Surrogate-model predictions

| Crystal | Symmetry | Case | Method | Remark | Result |
|---|---|---|---|---|---|
| 4H-SiC | P63mc | As on Si's site next to interstitial Cu | surrogate HSE06 | shallow levels aren't counted | E(2+/1+) - E_VBM 2.11 eV |
| monoclinic HfO2 | - | tantalum–niobium defect pair (Ta_Hf–Nb_Hf) | surrogate HSE06 | shallow levels aren't counted | E(1-/2-) - E_VBM 5.38 eV |
| diamond cubic Si | Fd-3m | interstitial Co next to interstitial K | ML-predicted HSE06 | shallow levels aren't counted | E(2+/1+) - E_VBM 0.76 eV |